Estimates from a network trained on simulations (not first-principles results).

We ran ML-r²SCAN on a BaRh$_4$Sb$_2$O$_{12}$(110) slab (I4/m) and found that its specific surface energy is 1.3 J/m².

When a Pd$_3$Cd$_3$Ga$_8$(100) slab (F$\bar{4}$3m) is calculated with ML-r²SCAN, the specific surface energy is 0.8 J/m².